Estimates for ideal, clean interfaces

I4/mmm In(101) on Fm-3m LiH(100) was studied in estimated r2SCAN+rVV10 (remark: this method failed a lab check: work of separation), where its separation work equals 0.4 J/m^2.
Within estimated r2SCAN+rVV10, Fm-3m TaN(100) on Pm-3m BaZrO3(100) (remark: this method failed a lab check: work of separation) is found to have a separation work of 2.04 J/m^2.
Within estimated r2SCAN+rVV10, P-3m1 Ag2F(10-10) on C2/c SrGa4O7(100) (remark: this method failed a lab check: work of separation) is found to have a separation work of 1.41 J/m^2.
I41md NbP(001) on P4/mmm NbIr(101) was studied in estimated r2SCAN+rVV10, where its separation work equals 4.3 J/m^2.
Pn-3m Cu2O(110) on Pm-3m CsAu(110) was studied in estimated r2SCAN+rVV10, where its separation work equals 1.52 J/m^2.
Within estimated r2SCAN+rVV10, Pm-3m ThTe(110) on Ibam V6Si5(011) is found to have a separation work of 2.19 J/m^2.
Fm-3m TaC(100) on Cmc21 K2S3(010) was studied in estimated r2SCAN+rVV10 (remark: this method failed a lab check: work of separation), where its separation work equals 1.04 J/m^2.
R32 Ni3Se2(10-11) on P63/mmc AuSn(10-10) was studied in estimated r2SCAN+rVV10, where its separation work equals 1.02 J/m^2.
Within estimated r2SCAN+rVV10, I41md TaAs(001) on Fm-3m Cu(111) is found to have a separation work of 4.08 J/m^2.
P63/mcm Zr5Al3C(10-10) on P63/mmc PtSn(10-10) was studied in estimated r2SCAN+rVV10, where its separation work equals 2.69 J/m^2.
Fm-3m Al(100) on C2/m NbSb2(20-1) was studied in estimated r2SCAN+rVV10, where its separation work equals 1.57 J/m^2.
Within estimated r2SCAN+rVV10, P63/mmc Nd(0001) on Pnnm Pd2B(010) is found to have a separation work of 3.16 J/m^2.
Within estimated r2SCAN+rVV10, P-421m AgYTe2(100) on P63/mmc MoSe2(0001) is found to have a separation work of 0.2 J/m^2.
ZrO2(101) (tetragonal zirconia structure) covered by Sr(111) was studied in estimated r2SCAN+rVV10 (remark: this method failed a lab check: a work of adhesion's change between two substrates), where its ideal work of separation (W_sep) equals 0.94 J/m^2.
Fm-3m CeO2(111) on Fm-3m SrTe(100) was studied in estimated r2SCAN+rVV10, where its separation work equals 0.72 J/m^2.
Within estimated r2SCAN+rVV10, P42/ncm AuBr(001) on Fm-3m MgS(100) is found to have a separation work of 0.21 J/m^2.
Within estimated r2SCAN+rVV10, I4/mcm Mo5Ge3(110) on Pm-3n V3Sn(110) is found to have a separation work of 5.29 J/m^2.
IrO2(101) (rutile structure) covered by Mg(0001) was studied in estimated r2SCAN+rVV10 (remark: this method has passed no lab check, and failed one on pairs that react), where its ideal work of separation (W_sep) equals 4.02 J/m^2.
P42/mnm MnO2(100) on F-43m InP(110) was studied in estimated r2SCAN+rVV10, where its separation work equals 1.31 J/m^2.
Ag(111) on Si-ended La2SiO5(010) (X1 oxyorthosilicate structure) was studied in estimated r2SCAN+rVV10 (remark: this method failed a lab check: a work of adhesion's change between two substrates), where its ideal work of separation (W_sep) equals 0.68 J/m^2.
Fm-3m NaH(100) on R-3m SrCN2(11-20) was studied in estimated r2SCAN+rVV10, where its separation work equals 0.4 J/m^2.
I4/mcm Cr5B3(001) on I4/mcm AgAuF4(100) was studied in estimated r2SCAN+rVV10 (remark: this method failed a lab check: work of separation), where its separation work equals 4.64 J/m^2.
P4/mmm CoPt(001) on I-4 ZnAl2Se4(001) was studied in estimated r2SCAN+rVV10 (remark: this method failed a lab check: work of separation), where its separation work equals 1.83 J/m^2.
ScN(001) (rock salt structure) covered by Pd(001) was studied in estimated r2SCAN+rVV10 (remark: this method failed its lab check), where its ideal work of separation (W_sep) equals 2.07 J/m^2.